Estimated by a model fitted to DFT

According to surrogate r²SCAN+rVV10, P63/mmc Hf(10-10) on P-3m1 TiSe2(0001) has an interface separation energy of 2.31 J/m^2.
According to surrogate r²SCAN+rVV10, Pm-3m Cu3Au (110) with a P21/c Pd7Se2 (100) overlayer has an interface separation energy of 2.74 J/m^2.
According to surrogate r²SCAN+rVV10, P42/nmc hafnium oxide (001) with a Fm-3m copper (111) overlayer (remark: this method failed a lab check: work of separation) has an interface separation energy of 0.87 J/m^2.
At the surrogate r²SCAN+rVV10 level, Im-3m Fe(100) on Fd-3m LaMg2(100) shows an interface separation energy of 2.59 J/m^2.
At the surrogate r²SCAN+rVV10 level, Pm-3m cobalt aluminide (110) with a P4/mmm Ba2Nb5O9 (001) overlayer shows an interface separation energy of 2 J/m^2.
According to surrogate r²SCAN+rVV10, Fm-3m SrS(100) on F-43m TaRuSb(110) has an interface separation energy of 0.98 J/m^2.
According to surrogate r²SCAN+rVV10, F-43m YNiBi(110) on Pnma GeSe(100) has an interface separation energy of 1 J/m^2.
At the surrogate r²SCAN+rVV10 level, Fd-3m zinc rhodium oxide (110) with a Fm-3m rubidium hydride (110) overlayer shows an interface separation energy of 1.99 J/m^2.
According to surrogate r²SCAN+rVV10, Pb(111) on SiO2(110) (rutile structure) (remark: this method failed a lab check: a work of adhesion's change between two substrates) has a work of interfacial separation per unit area of 0.5 J/m^2.
At the surrogate r²SCAN+rVV10 level, I4/mcm pentatungsten trisilicide (101) with a P6/mmm SrPd5 (0001) overlayer shows an interface separation energy of 4.13 J/m^2.
At the surrogate r²SCAN+rVV10 level, the N-ended molybdenum mononitride (11−20)–cerium (111) interface (remark: this method has passed no lab check, and failed one on pairs that react) shows a work of interfacial separation per unit area of 3.53 J/m^2.
At the surrogate r²SCAN+rVV10 level, F-43m gallium phosphide (100) with a Pm-3m LiTl (100) overlayer (remark: this method failed a lab check: work of separation) shows an interface separation energy of 1.4 J/m^2.
According to surrogate r²SCAN+rVV10, P-31c Ti3O (10-10) with an I41md niobium arsenide (001) overlayer has an interface separation energy of 5.13 J/m^2.
According to surrogate r²SCAN+rVV10, P63/m Nb3Se4(10-10) on Imm2 Cu2SnTe3(010) has an interface separation energy of 0.93 J/m^2.
At the surrogate r²SCAN+rVV10 level, Fm-3m strontium chloride (111) with a Fd-3m carbon (100) overlayer shows an interface separation energy of 0.05 J/m^2.
According to surrogate r²SCAN+rVV10, C2/m Nb6C5 (11-1) with a Pm-3m SmRh (110) overlayer has an interface separation energy of 3.07 J/m^2.
At the surrogate r²SCAN+rVV10 level, Pm-3m TbMg (110) with a Pm-3m VRh3 (110) overlayer shows an interface separation energy of 4.22 J/m^2.
According to surrogate r²SCAN+rVV10, Fd-3m LaPt2(110) on Pnma LaGaO3(100) (remark: this method failed a lab check: work of separation) has an interface separation energy of 2.15 J/m^2.
At the surrogate r²SCAN+rVV10 level, I41/amd hafnium silicate (110) with a Pnma thorium diselenide (100) overlayer shows an interface separation energy of 0.8 J/m^2.
At the surrogate r²SCAN+rVV10 level, Pnnm platinum dioxide (010) with a Pmn21 silver thioarsenate (010) overlayer shows an interface separation energy of 0.85 J/m^2.
According to surrogate r²SCAN+rVV10, Fm-3m vanadium dihydride (111) with a P4/mbm V3B2 (110) overlayer has an interface separation energy of 4.24 J/m^2.
According to surrogate r²SCAN+rVV10, R3m cesium germanium iodide (11-20) with a Fm-3m indium monotelluride (110) overlayer (remark: this method failed a lab check: work of separation) has an interface separation energy of 0.3 J/m^2.
At the surrogate r²SCAN+rVV10 level, Sr(111) on Ti-ended PbTiO3(100) (tetragonal perovskite structure) (remark: this method failed a lab check: a work of adhesion's change between two substrates) shows a work of interfacial separation per unit area of 2.31 J/m^2.
According to surrogate r²SCAN+rVV10, P-3m1 Sc2C(10-10) on Pm-3m Ba3SnO(100) has an interface separation energy of 1.76 J/m^2.
According to surrogate r²SCAN+rVV10, P4/mbm Hf3Ge2 (100) with a Cmcm zirconium disilicide (001) overlayer has an interface separation energy of 3.81 J/m^2.
At the surrogate r²SCAN+rVV10 level, Fd-3m lanthanum hafnate (110) with a P63/mmc lithium peroxide (11-20) overlayer shows an interface separation energy of 0.97 J/m^2.
At the surrogate r²SCAN+rVV10 level, P4/nmm bismuth oxyfluoride (001) with a Pnma IrGe (011) overlayer (remark: this method failed a lab check: work of separation) shows an interface separation energy of 0.73 J/m^2.
According to surrogate r²SCAN+rVV10, Pm-3m VTc(100) on Pm-3m RuAl(100) has an interface separation energy of 8.75 J/m^2.
According to surrogate r²SCAN+rVV10, Pm-3m TiIr3 (111) with a P63/mmc osmium (0001) overlayer has an interface separation energy of 6.53 J/m^2.
According to surrogate r²SCAN+rVV10, P4132 Mo3Al2C(110) on C2/m MgV2O6(001) (remark: this method failed a lab check: work of separation) has an interface separation energy of 1.95 J/m^2.
At the surrogate r²SCAN+rVV10 level, P63/mmc V2GaC(10-10) on F-43m GaSb(100) (remark: this method failed a lab check: work of separation) shows an interface separation energy of 1.35 J/m^2.
At the surrogate r²SCAN+rVV10 level, C2/m TaSb2(20-1) on P6/mmm TaB2(10-11) shows an interface separation energy of 1.51 J/m^2.